Calculated results with some random noise added

According to approximate HSE06, substitutional Mg on the Ga site next to a Ga self-interstitial in beta-gallia in C2/m has a binding energy E<sub>b</sub> for E<sub>F</sub> at the CBM (> 0 is attractive) of 0.29 eV.

According to approximate HSE06, substitutional Cd on the Ga site next to substitutional O on the P site in gallium monophosphide has a binding energy E<sub>b</sub> for (Cd<sub>Ga</sub>–O<sub>P</sub>)<sup>0</sup> formed from Cd<sub>Ga</sub><sup>-</sup> + O<sub>P</sub><sup>+</sup> (> 0 is attractive) of 0.81 eV.

At the approximate HSE06 level, substitutional Ge on the Y site next to substitutional Si on the Y site in cubic yttrium(III) oxide in Ia-3 shows a binding energy E<sub>b</sub> for (Ge<sub>Y</sub>–Si<sub>Y</sub>)<sup>0</sup> formed from Ge<sub>Y</sub><sup>-</sup> + Si<sub>Y</sub><sup>+</sup> (> 0 is attractive) of 0.91 eV.

At the approximate HSE06 level, substitutional Sc on the Mg site next to the H interstitial in magnesium monoxide shows a binding energy E<sub>b</sub> for (Sc<sub>Mg</sub>–H<sub>i</sub>)<sup>2+</sup> formed from Sc<sub>Mg</sub><sup>+</sup> + H<sub>i</sub><sup>+</sup> (> 0 is attractive) of -0.56 eV.

At the approximate HSE06 level, a hafnium–oxygen divacancy in hafnium dioxide in Pca2<sub>1</sub> (remark: v_Hf–v_O(-6) may not be converged; v_Hf(-4) may not be converged; v_Hf can rearrange into a lower defect) shows a binding energy E<sub>b</sub> for E<sub>F</sub> at the CBM (> 0 is attractive) of -0.58 eV.

According to approximate HSE06, substitutional Sr on the Hf site next to substitutional Ti on the Hf site in ordered Hf<sub>0.5</sub>Zr<sub>0.5</sub>O<sub>2</sub> in Pc (atomically ordered alloy) has a binding energy E<sub>b</sub> for (Sr<sub>Hf</sub>–Ti<sub>Hf</sub>)<sup>3-</sup> formed from Sr<sub>Hf</sub><sup>2-</sup> + Ti<sub>Hf</sub><sup>-</sup> (> 0 is attractive) of -0.26 eV.

At the approximate HSE06 level, substitutional Al on the Zr site next to substitutional N on the O site in monoclinic zirconium oxide in P2<sub>1</sub>/c (remark: the host may rearrange around N_O(+3)) shows a binding energy E<sub>b</sub> for (Al<sub>Zr</sub>–N<sub>O</sub>)<sup>2+</sup> formed from Al<sub>Zr</sub><sup>-</sup> + N<sub>O</sub><sup>3+</sup> (> 0 is attractive) of 3.03 eV.

At the approximate HSE06 level, substitutional Ga on the Si site next to substitutional S on the C site in 4H-carborundum in P6<sub>3</sub>mc shows a binding energy E<sub>b</sub> for (Ga<sub>Si</sub>–S<sub>C</sub>)<sup>+</sup> formed from Ga<sub>Si</sub><sup>-</sup> + S<sub>C</sub><sup>2+</sup> (> 0 is attractive) of 1.75 eV.

According to approximate HSE06, substitutional C on the N site next to substitutional S on the N site in gallium mononitride has a binding energy E<sub>b</sub> for neutral pair from neutral constituents (> 0 is attractive) of 2.82 eV.

At the approximate HSE06 level, substitutional C on the S site next to substitutional F on the S site in 2H-molybdenum(IV) sulfide (remark: at or just beyond a band edge in HSE06) shows a (2-/3-) thermodynamic transition level above the valence band edge of 1.83 eV.

According to approximate HSE06, substitutional Ga on the Al site next to substitutional Hf on the Al site in alpha-aluminium oxide has a (+/-) thermodynamic transition level below the conduction band edge of 1.75 eV.

At the approximate r2SCAN level, Y migration by the vacancy mechanism in Sc2O3 in Ia-3 (bixbyite, on Sc's site, paired with a vacancy of Sc, charge -3) shows a migration barrier E<sub>m</sub> in the [1 1 -1] direction of 2.43 eV.

According to approximate HSE06, C on N's site next to Si on B's site in h-BN in P63/mmc has a binding energy E<sub>b</sub> for neutral pair from neutral constituents (> 0 is attractive) of 2.15 eV.

At the approximate HSE06 level, substitutional N on the O site next to substitutional N on the O site in cuprite (dicopper oxide) shows a binding energy E<sub>b</sub> for E<sub>F</sub> at the VBM (> 0 is attractive) of 0.23 eV.

At the approximate HSE06 level, substitutional Mg on the Al site next to substitutional Mg on the Al site in aluminium nitride shows a binding energy E<sub>b</sub> for (Mg<sub>Al</sub>–Mg<sub>Al</sub>)<sup>2-</sup> formed from Mg<sub>Al</sub><sup>-</sup> + Mg<sub>Al</sub><sup>-</sup> (> 0 is attractive) of -0.63 eV.

According to approximate HSE06, substitutional F on the O site next to a Sn monovacancy in rutile tin(IV) oxide in P4<sub>2</sub>/mnm (remark: the host may rearrange around F_O–v_Sn(+1); F_O–v_Sn can rearrange into a lower defect; v_Sn(0) can rearrange into a lower defect; the host may rearrange around v_Sn(0); v_Sn can rearrange into a lower defect) has a binding energy E<sub>b</sub> for E<sub>F</sub> at midgap (> 0 is attractive) of 1.16 eV.

At the approximate HSE06 level, the Al–vacancy pair in diamond (carbon) (remark: Al_C–v_C(-3) may not be converged) shows a (2-/3-) thermodynamic transition level above the valence band edge of 3.64 eV.

According to approximate HSE06, W on In's site next to a vacancy of Ga in InGaZnO4 in P2/m (an ordered alloy) (remark: W_In–v_Ga(0) can rearrange into a lower defect; W_In–v_Ga can rearrange into a lower defect; W_In(+3) may not be converged; v_Ga can rearrange into a lower defect) has a binding energy E<sub>b</sub> for (W<sub>In</sub>–V<sub>Ga</sub>)<sup>0</sup> formed from W<sub>In</sub><sup>3+</sup> + V<sub>Ga</sub><sup>3-</sup> (> 0 is attractive) of 2.92 eV.

At the approximate HSE06 level, substitutional B on the Si site next to substitutional N on the O site in low quartz (silicon(IV) oxide) shows a binding energy E<sub>b</sub> for (B<sub>Si</sub>–N<sub>O</sub>)<sup>-</sup> formed from B<sub>Si</sub><sup>-</sup> + N<sub>O</sub><sup>0</sup> (> 0 is attractive) of 0.52 eV.

At the approximate HSE06 level, Zr interstitial migration in zinc monoxide (q=+4) (remark: In r2SCAN another form that isn't compact lies up to 0.4 eV below the one that the barrier counts from) shows a migration energy in the (0 0 1) plane of 1.45 eV.

According to approximate HSE06, substitutional N on the O site next to substitutional Sr on the La site in rhombohedral perovskite lanthanum aluminum oxide (remark: the host may rearrange around N_O–Sr_La(+1)) has a (+/-) thermodynamic transition level above the valence band edge of 1.66 eV.

At the approximate HSE06 level, a nitrogen–silicon divacancy in sinoite (disilicon dinitride oxide) (remark: v_N–v_Si(-2) can rearrange into a lower defect; v_N–v_Si(-3) can rearrange into a lower defect; v_N–v_Si(-3) may not be converged; v_N–v_Si can rearrange into a lower defect) shows a (2-/3-) thermodynamic transition level above the valence band edge of 2.65 eV.

At the approximate r2SCAN level, vacancy-assisted diffusion of substitutional Mg on Cd sites in cadmium(II) telluride (q=-2) shows a migration barrier in all three dimensions of 0.96 eV.

According to approximate HSE06, substitutional C on the Si site next to a Si monovacancy in zinc-blende Si<sub>0.5</sub>Ge<sub>0.5</sub> (atomically ordered alloy) (remark: C_Si–v_Si(0) can rearrange into a lower defect; C_Si–v_Si can rearrange into a lower defect) has a (0/-) thermodynamic transition level above the valence band edge of 0.25 eV.

According to approximate HSE06, the vacancy in elemental silicon has a (+/0) thermodynamic transition level below the conduction band edge of 1.01 eV.

According to approximate HSE06, substitutional C next to substitutional C in germanium has a binding energy E<sub>b</sub> for E<sub>F</sub> at the VBM (> 0 is attractive) of -0.92 eV.

According to approximate HSE06, Mg on In's site next to interstitial F in bixbyite In2O3 in Ia-3 (remark: Mg_In–F_i can rearrange into a lower defect; F_i can rearrange into a lower defect) has a binding energy E<sub>b</sub> for (Mg<sub>In</sub>–F<sub>i</sub>)<sup>-</sup> formed from Mg<sub>In</sub><sup>-</sup> + F<sub>i</sub><sup>0</sup> (> 0 is attractive) of 0.56 eV.